The following values are all machine-learning estimates of the named functional's results, rather than calculations or measurements. Some random noise has been added.

With exchange and correlation described by estimated r2SCAN, the work of adhesion (energy per area to part the interface into relaxed surfaces, leaving the impurity where the energy is lower) for the interface between copper(111) and lithium metasilicate-structured lithium metasilicate (100) containing F at a dose of 1.1e15 cm^-2 (remark: not checked against measurements) is 0.4 J/m².
The estimated r2SCAN prediction for the relaxed interfacial work of separation of iridium(001) bonded to zircon-structured yttrium orthovanadate (100) with a sheet density of 1.1e15 S atoms per cm² in between (remark: not checked against measurements) is about 0.22 J/m².
Estimated r2SCAN+rVV10 | an interface holding S impurities at 3.8e14 cm⁻² between nickel monoaluminide (110) and Si-terminated FeSi-structured cobalt monosilicide (111) (remark: this method has passed no lab check, and failed one on pairs that react) | work of separation after relaxation | 1.6 J/m²
This section concerns the aluminum(001)/rock salt-structured hafnium carbide (110) interface with 4.4e14 atoms/cm² of P (remark: not checked against measurements), whose relaxed adhesion energy (work per area to split the interface, minimized over which surface keeps the impurity) in estimated r2SCAN is about 1.4 J/m².
The entry for molybdenum disilicide-structured tungsten disilicide (110) coated with lead(001), with 1.3e15 P atoms per square centimetre at the boundary (remark: this method has passed no lab check, and failed one on pairs that react) records the estimated r2SCAN+rVV10 work of separation (relaxed separated slabs minus the joined interface, per unit area, with the impurity on its preferred side) as about 0.71 J/m².
The estimated r2SCAN+rVV10 value of the impurity-modified work of separation for the silver(001)/rutile-structured tin dioxide (110) junction incorporating 9.3e14 F atoms per square centimetre (remark: this method failed a lab check: a work of adhesion's change between two substrates) is 1.96 J/m².
